Estimated by a model fitted to DFT

monoclinic Hf₂Te(001)/tetragonal ZrH₂(101) by ML-estimated r2SCAN+rVV10 -> work of separation W_sep 1.34 J m-2
monoclinic Pd₅B₂(100)/cubic LuPd(111) by ML-estimated r2SCAN+rVV10 -> work of separation W_sep 3.81 J m-2
CsCl-type HoHg(100)/MAX-phase V₂GaC(0001) by ML-estimated r2SCAN+rVV10 -> work of separation W_sep 3.39 J m-2
orthorhombic PdSi(111)/hexagonal Hf(0001) by ML-estimated r2SCAN+rVV10 -> work of separation W_sep 4.06 J m-2
hexagonal Nb₂GaC(0001)/hexagonal YGa₂(0001) by ML-estimated r2SCAN+rVV10 -> work of separation W_sep 3.7 J m-2
trigonal TiSe₂(0001)/rhombohedral TlBiS₂(0001) by ML-estimated r2SCAN+rVV10 (remark: this method failed a lab check: work of separation) -> work of separation W_sep 0.27 J m-2
I41/amd Sn(110) on R-3m CaGa2As2(10-14) by ML-estimated r2SCAN+rVV10 (remark: this method failed a lab check: work of separation) -> work of separation W_sep 0.8 J m-2
orthorhombic NiGe(011)/hexagonal Sr(10-11) by ML-estimated r2SCAN+rVV10 -> work of separation W_sep 2.19 J m-2
cubic Co₂MnSi(110)/trigonal Cs₂PtC₂(10-10) by ML-estimated r2SCAN+rVV10 (remark: this method failed a lab check: work of separation) -> work of separation W_sep 0.6 J m-2
hexagonal AlB₂(0001)/TaN(10-11) (P-6m2) by ML-estimated r2SCAN+rVV10 -> work of separation W_sep 4.49 J m-2
Fm-3m NbN(100) on Pm-3n Mo3Ge(100) by ML-estimated r2SCAN+rVV10 -> work of separation W_sep 3.07 J m-2
cubic MgPd(111)/ε-GaSe(0001) by ML-estimated r2SCAN+rVV10 (remark: this method failed a lab check: work of separation) -> work of separation W_sep 0.86 J m-2
I4/mcm Zr2Ni(110) on P63mc Ru7B3(11-20) by ML-estimated r2SCAN+rVV10 -> work of separation W_sep 5.39 J m-2
NaCl(001) with a Ce(001) overlayer by ML-estimated r2SCAN+rVV10 (remark: this method failed a lab check: a work of adhesion's change between two substrates) -> work of separation W_sep 0.38 J m-2
B-terminated YB₂(0001) with a Tl(0001) overlayer by ML-estimated r2SCAN+rVV10 (remark: this method has passed no lab check, and failed one on pairs that react) -> work of separation W_sep 2.11 J m-2
bcc Mo(100)/orthorhombic Cu₂SnTe₃(010) by ML-estimated r2SCAN+rVV10 -> work of separation W_sep 2.74 J m-2